Rough figures, taken from calculations and perturbed at random.

Method: approximate r2SCAN+rVV10 with HSE06 band edges; property: Schottky barrier Φ_n; structure: 1L-MoTe2 on a Zn(10-10) electrode (remark: this method failed a lab check: a barrier's change between two contacts, against spectra); value: about 0.63 eV.
Within the approximate hybrid DFT (HSE06) approximation, the binding energy of the complex for neutral defects (positive = bound) for Li substituting for Ga adjacent to Sn substituting for Ga in alpha-GaN takes the value about 2.6 eV.
Property: Schottky barrier Φ_n; system: the Ni2In/4H-SiC(0001) contact (remark: this method failed its lab check); approximate r2SCAN with HSE06 band edges value: 2.25 eV.
The metastable (+1/0) defect level below the bottom of the conduction band for Zr substituting for Sc adjacent to a vacant Sc site in cubic Sc2O3 (Ia-3) (remark: the host may rearrange around Zr_Sc–v_Sc(+1)), according to approximate hybrid DFT (HSE06), is about 3.38 eV.
For the valence band discontinuity ΔE_v (positive if higher in the first layer) for β-Al0.25Ga1.75O3/β-Ga2O3 on β-Al0.25Ga1.75O3(010) (remark: this method failed a lab check: barrier for holes), the approximate dielectric-dependent hybrid with spin–orbit coupling value is 0.01 eV.
According to approximate PBE0, the binding energy of the complex for Ca_Y′ + Va_O^• ⇌ (Ca_Y–Va_O)^× (positive = bound) for Ca substituting for Y adjacent to a vacant O site in cubic Y2O3 equals about 0.6 eV.
Approximate hybrid DFT (HSE06) metastable (+1/0) defect level below the bottom of the conduction band for Li substituting for Zn adjacent to a vacant O site in wurtzite ZnO: about 0.20 eV.
The approximate DFT (r2SCAN) functional places the (0/−2) defect level above the top of the valence band for Mg substituting for B adjacent to Mg substituting for B in h-BN (P6_3/mmc) (remark: Mg_B–Mg_B can rearrange into a lower defect) at 2.3 eV.
With approximate hybrid DFT (HSE06), the binding energy of the complex for neutral defects (positive = bound) for a gallium–phosphorus divacancy in 3C-GaP (remark: v_Ga can rearrange into a lower defect; v_P can rearrange into a lower defect) is about 3.49 eV.
[approximate HSE06 with spin–orbit coupling] The conduction band discontinuity ΔE_c (positive if higher in the second layer) for the Hg0.6875Zn0.25Cd0.0625Se/Cd0.6875Zn0.3125Se heterojunction on a (110) ZnTe substrate is about 0.63 eV.
We consider C on O's site next to Sn on Hf's site in monoclinic HfO2 (P21/c), for which the approximate hybrid DFT (HSE06) metastable (+4/+3) defect level below the bottom of the conduction band is 2.56 eV.
The approximate r2SCAN+rVV10 with HSE06 band edges number for the valence band discontinuity ΔE_v (positive if higher in the bottom layer) of the TeO2/SnS2 vdW heterojunction (remark: this method failed a lab check: barrier for holes) is -1.60 eV.
Here the GB segregation energy E_seg per defect for the C-doped Cu Σ13(510) GB (interstitial site 2) is given by approximate r2SCAN (VASP, on a learned potential's structure, cutoff ev: 450, mesh ang: 32) as about -0.4 eV.
With exchange and correlation described by approximate DFT (r2SCAN), the migration barrier ΔE_m in all three dimensions (upper limit) for interstitial Br diffusion in rutile SnO2 (P4_2/mnm, q=-1) (remark: In r2SCAN a form with the displaced host atom further from the guest, or the host further rearranged, lies up to 0.5 eV below the lowest compact form) is 0.35 eV.
